Calculated results with some random noise added

Compound  Space group  Case  Theory  Remark  Result
α-Al2O3  R-3c  Ga on Al's site next to interstitial Cu  approximate hybrid DFT (HSE06)  -  ε(2+/3+) − Ev 0.25 eV
wurtzite GaN  P63mc  C on Ga's site next to interstitial N  approximate hybrid DFT (HSE06)  -  binding energy (isolated defects minus complex) for neutral defects 4.31 eV
beta-SiC  -  B–B complex (B_C–B_C)  approximate hybrid DFT (HSE06)  at or just beyond a band edge in HSE06  ε(1+/4+) − Ev 0.06 eV
ferroelectric orthorhombic HfO2  -  Ti–O complex (Ti_Hf–O_i)  approximate hybrid DFT (HSE06)  -  Ec − ε(2−/0) 3.84 eV
SnO2  P42/mnm  Cl migration by the interstitial mechanism, rutile, charge -1  approximate DFT (r2SCAN)  -  migration barrier along [0 0 1] 0.03 eV
diamond-cubic Ge  -  As–C complex (As_Ge–C_Ge)  approximate hybrid DFT (HSE06)  -  binding energy (isolated defects minus complex) for As_Ge^{•} + C_Ge^{×} + e⁻ ⇌ (As_Ge–C_Ge)^{×} -0.04 eV
bromellite (BeO)  -  F–H complex (F_O–H_i)  approximate hybrid DFT (HSE06)  some electrons of F_O–H_i(-4) may be the host's own; F_O–H_i(-4) may not be converged  ε(4−/2−) − Ev 8.32 eV
diamond cubic Si  Fd-3m  S–Ni complex (S_Si–Ni_i)  approximate hybrid DFT (HSE06)  S_Si–Ni_i(-1) has rearranged away from the named sites; S_Si–Ni_i(-2) has rearranged away from the named sites; at or just beyond a band edge in HSE06  ε(2−/1−) − Ev 1.34 eV
bixbyite Sc2O3  -  N–vacancy complex (N_O–V_Sc)  approximate hybrid DFT (HSE06)  -  binding energy (isolated defects minus complex) for neutral defects 4.72 eV
hafnon (HfSiO4)  -  N–P complex (N_O–P_Si)  approximate hybrid DFT (HSE06)  N_O–P_Si(+5) may not be converged  ε(2+/5+) − Ev 0.46 eV
rock-salt MgO  -  diffusion of Mg-site Cu via Mg vacancies, q=-2, unpaired electrons: 1  approximate DFT (r2SCAN)  The lowest form has the vacancy as far from the guest as the definition allows, so they may repel, and be kept together only by the definition  migration barrier for 3D diffusion 2.01 eV
monoclinic ZrO2  -  Al–Ga complex (Al_Zr–Ga_Zr)  approximate hybrid DFT (HSE06)  -  ε(2−/0) − Ev 1.57 eV
cubic Y2O3  Ia-3  interstitial O next to interstitial O  approximate hybrid DFT (HSE06)  O_i–O_i(-4) is lower with its parts further apart  ε(4−/2−) − Ev 3.06 eV
zinc-blende ZnSe  -  Cl–vacancy complex (Cl_Se–V_Zn)  approximate hybrid DFT (HSE06)  -  binding energy (isolated defects minus complex) for neutral defects 2.62 eV
h-BN  -  Mg–H complex (Mg_B–H_i)  approximate hybrid DFT (HSE06)  -  binding energy (isolated defects minus complex) for Mg_B′ + H_i′ ⇌ (Mg_B–H_i)′′ -0.2 eV
tetragonal TiSrO3  I4/mcm  Al–H complex (Al_Ti–H_i)  approximate hybrid DFT (HSE06)  sensitive to the host's soft mode; the perfect host can distort, which the reference lacks  binding energy (isolated defects minus complex) for neutral defects 2.88 eV